Estimates for ideal, clean interfaces

| Compound | Method | Remark | Ideal work of separation [J/m2] |
|---|---|---|---|
| P6_3/mmc Mg(0001)/I4/mmm OsAl2(101) | ML-predicted r²SCAN+rVV10 | this method failed a lab check: work of separation | 2.38 |
| Fm-3m Fe3Al(100) on P-4m2 InGaAs2(112) [zincblende (110)] | ML-predicted r²SCAN+rVV10 | this method failed a lab check: work of separation | 2.2 |